Q: What does ML-r2SCAN+rVV10 with HSE06 band edges give for orthorhombic GeSe(100)/cubic PbSe(100)?
A: The ΔE$_{v}$ (film relative to the substrate) is -0.28 eV.

Task: estimate the ML-r2SCAN with HSE06 band edges result for MgRh on Cd2SeTe(001) (remark: this method failed a lab check).
Answer: Schottky barrier height for electrons -0.06 eV

Q: What does ML-r2SCAN+rVV10 give for ML Bi$_{2}$Te$_{3}$/Bi(0001)?
A: The ideal work of separation (unrelaxed) is 0.34 J m-2.

Task: estimate the ML-r²SCAN result for KBiF4 in P-1 (at 300 K).
Answer: isotopically pure lattice thermal conductivity 0.95 W/mK

Q: What does ML-r²SCAN give for Ni$_{2}$TiTe$_{3}$ in P2$_{1}$/m, monoclinic?
A: The estimated band gap is 0.00 eV.

Task: estimate the ML-r2SCAN+rVV10 with HSE06 band edges result for an In(101)/LiAlO$_{2}$(100) stack.
Answer: Schottky barrier height for electrons 2.12 eV

Task: estimate the ML-r2SCAN+rVV10 result for Cu2FeGaTe4 in I-4.
Answer: estimated band gap 0.29 eV

Q: What does an ML model of a learned potential give for amorphous Si65Al25Ti10 oxide?
A: The volumetric mass density is 2.35 g/cm3.

Task: estimate the ML-r²SCAN result for the (114) surface of Ca$_{2}$HBr$_{2}$F in P$\bar{4}$m2, tetragonal (from the bulk band edges).
Answer: ionisation energy 6.38 eV

Q: What does ML-HSE06 on a learned potential's paths give for Sr diffusion via vacancies in Sr$_{6}$GaCr(BO$_{3}$)$_{6}$ in R$\bar{3}$, rhombohedral (ion charge: 2, path: the easiest)?
A: The diffusion barrier is 1.86 eV.

Task: estimate the ML-HSE06 on a learned potential's paths result for Sb diffusion via vacancies in Sb$_{2}$Te$_{3}$ in R$\bar{3}$m, rhombohedral (ion charge: 3, path: the easiest).
Answer: diffusion barrier 1.17 eV

Task: estimate the ML-r²SCAN result for the (101) surface of YMnAl3Ga2Pd2 in P4/nmm.
Answer: work function 3.92 eV

Task: estimate the ML-r²SCAN result for Li$_{5}$SnP$_{3}$ in C2/c, monoclinic.
Answer: effective mass (holes) 0.65 m0

Q: What does ML-r2SCAN+U give for paired Zn-on-V and V-on-Zn antisites in ZnV$_{2}$O$_{4}$ in I4$_{1}$/a, tetragonal (charge: 0)?
A: The antisite pair formation energy (nearby sites) is 1.18 eV.

Task: estimate the ML-r2SCAN with HSE06 band edges result for Ta2AlC on Si(111) (remark: this method failed a lab check).
Answer: Schottky barrier height for electrons 0.32 eV

Task: estimate the ML-r2SCANh result for InGaSe$_{3}$ in P6$_{1}$, hexagonal.
Answer: high-frequency dielectric constant ε$_{∞}$ 6.44